# Neural-network predictions for materials that may not exist (not first-principles results)

[an ML model of a learned potential] a-Al0.58Si0.42O0.927N0.522: density ρ = 2.85 g/cc
[an ML model of a learned potential] amorphous As52Ge8Se29S11: density ρ = 4.10 g/cc
[an ML model of a learned potential] a-As34Ga5Se40Te21: density ρ = 4.70 g/cc
[an ML model of a learned potential] amorphous 63.9SiO2-27.9Al2O3-8.2La2O3 (mol%): density ρ = 3.00 g/cc
[an ML model of a learned potential] a-Sb25Si4S47Se24: density ρ = 3.90 g/cc
[an ML model of a learned potential] amorphous 81SiO2-11.3Y2O3-7.7La2O3 (mol%): density ρ = 3.36 g/cc
[an ML model of a learned potential] amorphous Sc65Sr35 oxynitride with 19% N: density ρ = 3.99 g/cc
[an ML model of a learned potential] amorphous Ti64As36 oxide: density ρ = 3.98 g/cc
[an ML model of a learned potential] a-Si0.57Ta0.34Ti0.09O1.525N0.43: density ρ = 4.31 g/cc
[an ML model of a learned potential] a-As20Ge16Si30Sb34: density ρ = 4.88 g/cc
[an ML model of a learned potential] amorphous 75SiO2-15Ta2O5-10Y2O3 (mol%): density ρ = 3.92 g/cc
[an ML model of a learned potential] a-S14Te86: density ρ = 5.55 g/cc
[an ML model of a learned potential] amorphous Si42Er42Al16 oxide: density ρ = 4.13 g/cc
[an ML model of a learned potential] a-Si0.62Sr0.38O0.81N0.54: density ρ = 3.49 g/cc
[an ML model of a learned potential] amorphous 86SiO2-8SrO-6TiO2 (mol%): density ρ = 2.38 g/cc
[an ML model of a learned potential] amorphous 77.3SiO2-16Y2O3-6.7La2O3 (mol%): density ρ = 3.52 g/cc